Estimates for ideal, clean interfaces

orthorhombic Sb2Se3(100)/tetragonal AlGaAs2(112) [zincblende (110)] interface; ML-r²SCAN+rVV10; ideal work of separation (W_sep) 0.4 J/m²
interface between CuPd(110) and MoC(10−11); ML-r²SCAN+rVV10 (remark: this method has passed no lab check, and failed one on pairs that react); separation work 3.49 J/m²
cubic ScPd3(111)/tetragonal TaO2(101) interface; ML-r²SCAN+rVV10; ideal work of separation (W_sep) 2.76 J/m²
I-42m Cu2WS4(001) on Fm-3m GeTe(100); ML-r²SCAN+rVV10; ideal work of separation (W_sep) 0.26 J/m²
P-6m2 TaN(10-10) on Pnma Nb2C(100); ML-r²SCAN+rVV10; ideal work of separation (W_sep) 3.05 J/m²
interface between Bi(0001) and BeO(10−10); ML-r²SCAN+rVV10 (remark: this method failed a lab check: a work of adhesion's change between two substrates); separation work 0.28 J/m²
monoclinic MoO2(010)/AlB2-type ThNi2(0001) interface; ML-r²SCAN+rVV10; ideal work of separation (W_sep) 2.81 J/m²
R-3m Pt2Te3(0001) on Fd-3m ZnAl2S4(110); ML-r²SCAN+rVV10 (remark: this method failed a lab check: work of separation); ideal work of separation (W_sep) 0.25 J/m²